Q: What does ML-r2SCAN+rVV10 give for ML GeSe supported on Td-WTe2?
A: The unrelaxed work of separation is 0.33 J/m².